Estimates for ideal, clean interfaces

TiAl(101) on Y2Si2O7(111) (thortveitite structure) by surrogate r2SCAN+rVV10 (remark: this method failed a lab check: a work of adhesion's change between two substrates) => ideal work of separation 1.29 J/m²
Sc(0001) on BaF2(110) (fluorite structure) by surrogate r2SCAN+rVV10 (remark: this method failed a lab check: a work of adhesion's change between two substrates) => ideal work of separation 0.87 J/m²
Fm-3m NdTe(100) on R-3m YOF(0001) by surrogate r2SCAN+rVV10 (remark: this method failed a lab check: work of separation) => ideal work of separation 0.46 J/m²
NiAl(110) covered by β-W(111) by surrogate r2SCAN+rVV10 => ideal work of separation 4.28 J/m²
RuGa2(001) covered by hexagonal Co(10-10) by surrogate r2SCAN+rVV10 (remark: this method failed a lab check: work of separation) => ideal work of separation 3.72 J/m²
PtP2(100) covered by ZrSi(010) by surrogate r2SCAN+rVV10 (remark: this method failed a lab check: work of separation) => ideal work of separation 2.01 J/m²
Cu3TaS4(110) covered by Rb2Se(110) by surrogate r2SCAN+rVV10 => ideal work of separation 1.2 J/m²
Co(0001) on top of LiYF4(101) by surrogate r2SCAN+rVV10 (remark: this method failed a lab check: a work of adhesion's change between two substrates) => ideal work of separation 0.48 J/m²
Co2Al9(001) covered by Pd3Sn(100) by surrogate r2SCAN+rVV10 => ideal work of separation 4.38 J/m²
I4/mcm Ta5Si3(110) on F-43m ScPtSb(110) by surrogate r2SCAN+rVV10 (remark: this method failed a lab check: work of separation) => ideal work of separation 3.02 J/m²
ZnSb(100) covered by Rb2Se3(010) by surrogate r2SCAN+rVV10 => ideal work of separation 0.31 J/m²
I41/amd ScVO4(100) on R-3m KDyS2(0001) by surrogate r2SCAN+rVV10 => ideal work of separation 0.33 J/m²
Tm(0001) covered by NdCd(111) by surrogate r2SCAN+rVV10 => ideal work of separation 2.21 J/m²
P63/mmc Mg(10-11) on Pnma TlAgTe(101) by surrogate r2SCAN+rVV10 (remark: this method failed a lab check: work of separation) => ideal work of separation 0.94 J/m²
R32 Ni3S2(10-11) on Cmcm YGe(111) by surrogate r2SCAN+rVV10 => ideal work of separation 1.8 J/m²
Ca(001) on top of GaN(11−20) by surrogate r2SCAN+rVV10 (remark: this method failed its lab check) => ideal work of separation 1.98 J/m²
CuInO2(11-20) covered by RuB2(110) by surrogate r2SCAN+rVV10 (remark: this method failed a lab check: work of separation) => ideal work of separation 2.19 J/m²
AgAlTe2(103) covered by CoSi(110) by surrogate r2SCAN+rVV10 (remark: this method failed a lab check: work of separation) => ideal work of separation 1.18 J/m²
cubic PbTiO3(100) covered by SrN2O6(100) by surrogate r2SCAN+rVV10 => ideal work of separation 0.59 J/m²
ScAl3(100) covered by VRh3(110) by surrogate r2SCAN+rVV10 => ideal work of separation 4.8 J/m²
Bi2Se3(0001) covered by CoSn2(100) by surrogate r2SCAN+rVV10 (remark: this method failed a lab check: work of separation) => ideal work of separation 0.41 J/m²
Tl(0001) on top of ε-TaN-structured TaN(10−11) by surrogate r2SCAN+rVV10 (remark: this method has passed no lab check, and failed one on pairs that react) => ideal work of separation 1.39 J/m²
Al3Sc(111) on top of RuB2(110) by surrogate r2SCAN+rVV10 (remark: this method has passed no lab check, and failed one on pairs that react) => ideal work of separation 3.29 J/m²
P-3m1 TiSe2(0001) on Fd-3m LaRu2(111) by surrogate r2SCAN+rVV10 => ideal work of separation 1.89 J/m²